{"compound": "monoclinic Sr2As2GeO7", "space_group": "P2_1, #4", "method": "ML-r2SCAN", "vibrational free energy at 200 K [meV per atom]": 46.0}
{"compound": "monoclinic Fe24NbSc2Ge5", "space_group": "Pm, #6", "method": "ML-r2SCAN", "imaginary part of the interband dielectric function at 1.25 eV": 34.1}